# A fitted model's guesses for possibly hypothetical materials (not simulated directly)

Task: estimate the ML-r2SCAN+rVV10 result for Cd2Zn2TeS3 (P-1) (at 300 K).
Answer: heat capacity at constant volume (Cv) 1.59 MJ/(m³ K)

Task: estimate the ML-DFT (r2SCAN) result for Ni3MgTi4O12 (Im-3) (at 300 K).
Answer: heat capacity at constant volume (Cv) 3.22 MJ/(m³ K)

Q: What does ML-r2SCAN+rVV10 give for rhombohedral Al2Te2S (R-3m) (at 300 K)?
A: The heat capacity at constant volume (Cv) is 1.45 MJ/(m³ K).

Task: estimate the ML-DFT (r2SCAN) result for rhombohedral ZnY2TiO6 (R3) (at 300 K).
Answer: heat capacity at constant volume (Cv) 2.69 MJ/(m³ K)

Task: estimate the ML-DFT (r2SCAN) result for monoclinic ErAgSe2O8 (P21/m) (at 300 K).
Answer: heat capacity at constant volume (Cv) 2.22 MJ/(m³ K)

Q: What does ML-DFT (r2SCAN) give for monoclinic Li3Cd2SbO6 (C2/m) (at 300 K)?
A: The heat capacity at constant volume (Cv) is 3.01 MJ/(m³ K).

Q: What does ML-DFT (r2SCAN) give for orthorhombic Li3RhH4 (Cmcm) (at 300 K)?
A: The heat capacity at constant volume (Cv) is 2.53 MJ/(m³ K).

Q: What does ML-DFT (r2SCAN) give for RbSn (I41/acd) (at 300 K)?
A: The heat capacity at constant volume (Cv) is 0.97 MJ/(m³ K).

Task: estimate the ML-DFT (r2SCAN) result for MgCd2S3 (R-3) (at 300 K).
Answer: heat capacity at constant volume (Cv) 1.57 MJ/(m³ K)

Task: estimate the ML-r2SCAN+rVV10 result for SrMgOTe (Pnma) (at 300 K).
Answer: heat capacity at constant volume (Cv) 1.57 MJ/(m³ K)

Task: estimate the ML-DFT (r2SCAN) result for cubic CdZn7Se8 (F-43m) (at 300 K).
Answer: heat capacity at constant volume (Cv) 1.69 MJ/(m³ K)

Task: estimate the ML-DFT (r2SCAN) result for monoclinic Na2Ga2O3 (C2/m) (at 300 K).
Answer: heat capacity at constant volume (Cv) 2.53 MJ/(m³ K)

Q: What does ML-DFT (r2SCAN) give for hexagonal BiScSeO6 (P63/m) (at 300 K)?
A: The heat capacity at constant volume (Cv) is 2.46 MJ/(m³ K).

Q: What does ML-DFT (r2SCAN) give for tetragonal SrNb2O6 (P-4) (at 300 K)?
A: The heat capacity at constant volume (Cv) is 2.40 MJ/(m³ K).

Q: What does ML-r2SCAN+U give for tetragonal MnGeO4 (I-4m2) (at 300 K)?
A: The heat capacity at constant volume (Cv) is 2.83 MJ/(m³ K).

Q: What does ML-DFT (r2SCAN) give for ZnTaO3Br (P-1) (at 300 K)?
A: The heat capacity at constant volume (Cv) is 1.98 MJ/(m³ K).

Task: estimate the ML-DFT (r2SCAN) result for monoclinic Mg6Se5S (C2/m) (at 300 K).
Answer: heat capacity at constant volume (Cv) 1.94 MJ/(m³ K)

Task: estimate the ML-DFT (r2SCAN) result for half-Heusler LiAlSi (at 300 K).
Answer: heat capacity at constant volume (Cv) 2.05 MJ/(m³ K)

Q: What does ML-DFT (r2SCAN) give for emplectite (BiCuS2) (at 300 K)?
A: The heat capacity at constant volume (Cv) is 1.78 MJ/(m³ K).

Q: What does ML-DFT (r2SCAN) give for orthorhombic CsN3O4 (Pca21) (at 300 K)?
A: The heat capacity at constant volume (Cv) is 1.66 MJ/(m³ K).

Task: estimate the ML-DFT (r2SCAN) result for orthorhombic La2TiO5 (at 300 K).
Answer: heat capacity at constant volume (Cv) 2.19 MJ/(m³ K)

Task: estimate the ML-r2SCAN+U result for monoclinic Bi2CdO4 (C2/m) (at 300 K).
Answer: heat capacity at constant volume (Cv) 2.16 MJ/(m³ K)

Task: estimate the ML-r2SCAN+U result for orthorhombic MgCrO4 (Cmcm) (at 300 K).
Answer: heat capacity at constant volume (Cv) 2.45 MJ/(m³ K)

Task: estimate the ML-DFT (r2SCAN) result for Zn5Ga2S8 (I-4m2) (at 300 K).
Answer: heat capacity at constant volume (Cv) 1.83 MJ/(m³ K)

Task: estimate the ML-r2SCAN+U result for Cu2Pd3O5 (Cccm) (at 300 K).
Answer: heat capacity at constant volume (Cv) 2.66 MJ/(m³ K)

Q: What does ML-r2SCAN+rVV10 give for trigonal Ca3TeSe2 (P-3m1) (at 300 K)?
A: The heat capacity at constant volume (Cv) is 1.43 MJ/(m³ K).

Task: estimate the ML-r2SCAN+rVV10 result for trigonal BaCaAg2P2 (P-3m1) (at 300 K).
Answer: heat capacity at constant volume (Cv) 1.69 MJ/(m³ K)

Q: What does ML-DFT (r2SCAN) give for CaZnSnO4 (Imma) (at 300 K)?
A: The heat capacity at constant volume (Cv) is 2.45 MJ/(m³ K).

Q: What does ML-r2SCAN+U give for monoclinic BaMgFe3Mo2P4O21 (P2) (at 300 K)?
A: The heat capacity at constant volume (Cv) is 2.28 MJ/(m³ K).

Task: estimate the ML-DFT (r2SCAN) result for Sr2SnOF6 (Cc) (at 300 K).
Answer: heat capacity at constant volume (Cv) 2.44 MJ/(m³ K)

Task: estimate the ML-r2SCAN+U result for CuNi2(AsO4)2 (P21/c) (at 300 K).
Answer: heat capacity at constant volume (Cv) 2.64 MJ/(m³ K)

Q: What does ML-DFT (r2SCAN) give for monoclinic KBiTe2S6 (P21) (at 300 K)?
A: The heat capacity at constant volume (Cv) is 1.37 MJ/(m³ K).